# Surrogate-model predictions for real and hypothetical materials (not calculations)

ML-HSE06 hybrid DFT run on C28H36O2S4Si2 in P-1 finished: estimated band-gap energy = 3.67 eV
ML-HSE06 hybrid DFT run on SrMo(GaO3)2 in R-3 finished: estimated band-gap energy = 1.93 eV
ML-HSE06 hybrid DFT run on Ra2SiO4 in Pnma finished: estimated band-gap energy = 5.94 eV
ML-HSE06 hybrid DFT run on MgNi2O3 in Immm finished: estimated band-gap energy = 4.87 eV